Neural-network predictions for materials that may not exist (not first-principles results)

formula & symmetry & case & theory & result \\
\hline
Ca1 F4 Zn1 & C2/c, monoclinic & - & ML-r2SCAN+U shifted to the HSE06 gap & refractive index at 589 nm (along c) 1.48 \\
LaTaO4 (lanthanum tantalate) & C2/c, monoclinic & (110) facet, from the bulk band edges & ML-r2SCAN meta-GGA & electron affinity 0.69 eV \\